Surrogate-model predictions (not calculations):

The (100) surface of In2AlSb3 [I-4m2] (from the bulk band edges) was studied in ML-r2SCAN+rVV10, where its IP equals 4.80 eV.

Within ML-DFT (r2SCAN), Ba2Cu2HgO6Sr(103) [P4/mmm] (from the bulk band edges) is found to have an IP of 3.83 eV.

Within ML-hybrid DFT (HSE06), AuF5Mg(1-11) [P-1] (from the bulk band edges) is found to have an IP of 10.49 eV.

BaO8PtTa2(001) [C2/m] (from the bulk band edges) was studied in ML-hybrid DFT (HSE06), where its IP equals 4.47 eV.

Within ML-hybrid DFT (HSE06), O6SiSr2Ti(001) [C2] (from the bulk band edges) is found to have an IP of 5.52 eV.

O5SSb(010) [P-1] (from the bulk band edges) was studied in ML-hybrid DFT (HSE06), where its IP equals 8.35 eV.

Within ML-hybrid DFT (HSE06), CaFKNb2O6(101) [Imma] (from the bulk band edges) is found to have an IP of 7.13 eV.

cadmium oxyorthosilicate(001) [P4/nmm] (from the bulk band edges) was studied in ML-hybrid DFT (HSE06), where its IP equals 5.54 eV.